divanadium carbide contact to InAlP$_{2}$ (001) | ML-r2SCAN with HSE06 band edges (remark: this method failed a lab check) | n-type Schottky barrier 1.02 eV
rhodium monotelluride contact to c-BN (001) | ML-r2SCAN with HSE06 band edges (remark: this method failed a lab check) | n-type Schottky barrier 3.53 eV
titanium carbide contact to SiGe (001) | ML-r2SCAN with HSE06 band edges (remark: this method failed a lab check) | n-type Schottky barrier 0.53 eV
TaPd$_{3}$ contact to silicon (110) | ML-r2SCAN with HSE06 band edges (remark: this method failed a lab check) | n-type Schottky barrier 0.58 eV
ScIr$_{2}$ contact to 4H-SiC (0001) | ML-r2SCAN with HSE06 band edges (remark: this method failed a lab check) | n-type Schottky barrier 1.40 eV
Ta$_{2}$Ni contact to germanium (110) | ML-r2SCAN with HSE06 band edges (remark: this method failed a lab check) | n-type Schottky barrier 0.56 eV
Ca$_{3}$Au contact to cadmium telluride (001) | ML-r2SCAN with HSE06 band edges (remark: this method failed a lab check) | n-type Schottky barrier -0.28 eV
LaPd$_{5}$ contact to N-terminated diamond (110) | ML-r2SCAN with HSE06 band edges (remark: this method failed a lab check) | n-type Schottky barrier 2.55 eV
RhSn contact to 4H-SiC (000$\bar{1}$) | ML-r2SCAN with HSE06 band edges (remark: this method failed a lab check) | n-type Schottky barrier 1.32 eV
TiIr contact to α-Ga$_{2}$O$_{3}$ (0001) | ML-r2SCAN with HSE06 band edges (remark: this method failed a lab check) | n-type Schottky barrier 0.29 eV
TiAl on α-Ga2O3(11-20) | ML-r2SCAN with HSE06 band edges (remark: this method failed a lab check) | n-type Schottky barrier 0.09 eV
Zr$_{2}$Ag contact to gallium nitride (0001) | ML-r2SCAN with HSE06 band edges (remark: this method failed a lab check) | n-type Schottky barrier 1.03 eV
Ti$_{5}$Sn$_{3}$ contact to silicon (001), with B segregated at the interface | ML-r2SCAN with HSE06 band edges (remark: this method failed a lab check) | n-type Schottky barrier 0.36 eV
Sn$_{4}$As$_{3}$ contact to 3C-SiC (001) | ML-r2SCAN with HSE06 band edges (remark: this method failed a lab check) | n-type Schottky barrier 0.32 eV
vanadium tetraphosphide contact to germanium (111) | ML-r2SCAN with HSE06 band edges (remark: this method failed a lab check) | n-type Schottky barrier 0.52 eV
ScNi$_{2}$Ga contact to aluminum nitride (0001) | ML-r2SCAN with HSE06 band edges (remark: this method failed a lab check) | n-type Schottky barrier 2.72 eV
Rh$_{2}$Ge contact to AlGaAs$_{2}$ (110) | ML-r2SCAN with HSE06 band edges (remark: this method failed a lab check) | n-type Schottky barrier 0.88 eV
hafnium dihydride contact to N-terminated diamond (001) | ML-r2SCAN with HSE06 band edges (remark: this method failed a lab check) | n-type Schottky barrier 3.52 eV
titanium monoantimonide contact to diamond (001) | ML-r2SCAN with HSE06 band edges (remark: this method failed a lab check) | n-type Schottky barrier 3.87 eV
cobalt distannide contact to gallium nitride (0001) | ML-r2SCAN with HSE06 band edges (remark: this method failed a lab check) | n-type Schottky barrier 0.64 eV
TiZn$_{2}$ contact to AlGaN$_{2}$ (10$\bar{1}$0) | ML-r2SCAN with HSE06 band edges (remark: this method failed a lab check) | n-type Schottky barrier 1.40 eV
Ti$_{3}$Pt contact to indium phosphide (001) | ML-r2SCAN with HSE06 band edges (remark: this method failed a lab check) | n-type Schottky barrier 0.34 eV
CuAl contact to AlGaN$_{2}$ (10$\bar{1}$0) | ML-r2SCAN with HSE06 band edges (remark: this method failed a lab check) | n-type Schottky barrier 1.77 eV
VPt$_{3}$ contact to indium phosphide (001) | ML-r2SCAN with HSE06 band edges (remark: this method failed a lab check) | n-type Schottky barrier 0.42 eV